Values estimated by a neural network for materials that may not exist (not first-principles results)

A (131)-oriented surface of orthorhombic Ba2CoTi2O7 in Cmmm, No. 65 (from the bulk band edges) was studied in ML-r²SCAN+U, where its electron affinity equals 3.16 eV.
Within ML-HSE06 hybrid DFT, a (0001)-oriented surface of rhombohedral La2GeTe4 in R-3m, No. 166 (from the bulk band edges) is found to have an electron affinity of 4.25 eV.
A (100)-oriented surface of cubic Ba2TbSbO6 in Fm-3m, No. 225 (from the bulk band edges) was studied in ML-r2SCAN meta-GGA (remark: 4f levels left out), where its electron affinity equals 0.22 eV.
Within ML-r2SCAN meta-GGA, a (001)-oriented surface of tetragonal BeNiS2 in I-42d, No. 122 (from the bulk band edges) is found to have an electron affinity of 5.27 eV.